amorphous Fe61Si21Cr18 was studied in ML-r²SCAN (remark: a learned potential made the glass), where its density equals 6.71 g/cm³. amorphous Fe62B25Si13 was studied in ML-r²SCAN (remark: a learned potential made the glass), where its density equals 6.74 g/cm³. Within ML-r²SCAN, amorphous Ti78B13Zr9 (remark: a learned potential made the glass) is found to have a density of 4.80 g/cm³. amorphous Hf49Ta40Al6N5 was studied in ML-r²SCAN (remark: a learned potential made the glass), where its density equals 14.07 g/cm³. amorphous HfO2-Al2O3-SiO2 (molar ratio 71.2:13:15.8) was studied in ML-r2SCAN+rVV10 (remark: a learned potential made the glass), where its density equals 7.30 g/cm³. amorphous La2O3-WO3-SiO2 (molar ratio 35.1:58.1:6.8) was studied in ML-r2SCAN+rVV10 (remark: a learned potential made the glass), where its density equals 6.23 g/cm³. Within ML-r2SCAN+rVV10, amorphous Ti42Se29Ba23Sb6 (remark: a learned potential made the glass) is found to have a density of 4.75 g/cm³. Within ML-r2SCAN+rVV10, amorphous Sb49Te42Ge9 (remark: a learned potential made the glass) is found to have a density of 5.92 g/cm³.